Calculated results with some random noise added

When interstitially diffusing N with charge -3 in HfZrO4 (ordered ferroelectric) is calculated with approximate HSE06, the activation energy for migration (along [1 0 0]) is 1.89 eV. We ran approximate HSE06 on a Ba_Hf substitution paired with a Lu atom occupying a Hf site in monoclinic HfO2 [P21/c] (remark: the host may rearrange around Ba_Hf–Lu_Hf(0); the host may rearrange around Ba_Hf–Lu_Hf(-1)) and found that its (0/-1) level measured from the valence band maximum is 1.1 eV.